Estimates for ideal, clean interfaces

Q: What does ML-estimated r2SCAN+rVV10 give for a P2₁3 CoSi(100)/Pa3̄ PdSb₂(100) junction?
A: The work of separation per unit area is 2 J/m2.

Task: estimate the ML-estimated r2SCAN+rVV10 result for Fm-3m Pt(111) on Pm-3m FeNi3(111).
Answer: work of separation per unit area 4.6 J/m2

Task: estimate the ML-estimated r2SCAN+rVV10 result for a C2/m CoGe(100)/I4/m Nb₅Te₄(110) junction.
Answer: work of separation per unit area 1.4 J/m2

Task: estimate the ML-estimated r2SCAN+rVV10 result for a Fd3̄m LuRh₂(111)/Im3̄m W(110) junction.
Answer: work of separation per unit area 5.4 J/m2

Task: estimate the ML-estimated r2SCAN+rVV10 result for a C2/m Ni₃Sn₄(100)/Fm3̄m VN(100) junction.
Answer: work of separation per unit area 2 J/m2

Q: What does ML-estimated r2SCAN+rVV10 give for Fe(110) on NiSi2(111) (fluorite structure) (remark: this method has passed no lab check, and failed one on pairs that react)?
A: The interface separation energy is 3.6 J/m2.

Task: estimate the ML-estimated r2SCAN+rVV10 result for a Cmcm TiSi₂(010)/P4̄2₁m BaSe₃(001) junction (remark: this method failed a lab check: work of separation).
Answer: work of separation per unit area 2 J/m2

Q: What does ML-estimated r2SCAN+rVV10 give for a P6₄22 TaSi₂(101̄1)/Fm3̄m Ir₂P(111) junction?
A: The work of separation per unit area is 3.8 J/m2.

Task: estimate the ML-estimated r2SCAN+rVV10 result for a Fm3̄m Rh₂P(110)/P3̄m1 Sc₂C(0001) junction.
Answer: work of separation per unit area 3.7 J/m2

Task: estimate the ML-estimated r2SCAN+rVV10 result for P-3m1 Sc2C(01-11) on P42/nmc ZrO2(001) (remark: this method failed a lab check: work of separation).
Answer: work of separation per unit area 2.1 J/m2

Task: estimate the ML-estimated r2SCAN+rVV10 result for B-terminated aluminium diboride-type ScB₂(112̄1) with a Pt₃Sn(111) overlayer (remark: this method has passed no lab check, and failed one on pairs that react).
Answer: interface separation energy 3.8 J/m2

Q: What does ML-estimated r2SCAN+rVV10 give for a P6₃/mcm Ti₅Si₃(101̄0)/Pm3̄n Nb₃Te(100) junction?
A: The work of separation per unit area is 3.9 J/m2.

Task: estimate the ML-estimated r2SCAN+rVV10 result for a Fm3̄m Co(110)/Pm3̄m KMgF₃(110) junction (remark: this method failed a lab check: work of separation).
Answer: work of separation per unit area 0.5 J/m2

Q: What does ML-estimated r2SCAN+rVV10 give for a P6₃mc ZnS(101̄0) [4H polytype]/Pnma SrZnO₂(100) junction?
A: The work of separation per unit area is 0.7 J/m2.

Q: What does ML-estimated r2SCAN+rVV10 give for ζ-Fe2N-type Mo₂C(111) with a Ga(010) overlayer (remark: this method has passed no lab check, and failed one on pairs that react)?
A: The interface separation energy is 3.1 J/m2.

Q: What does ML-estimated r2SCAN+rVV10 give for a P2₁/m TaSe₃(101̄)/Fm3̄m YH₂(111) junction?
A: The work of separation per unit area is 1.5 J/m2.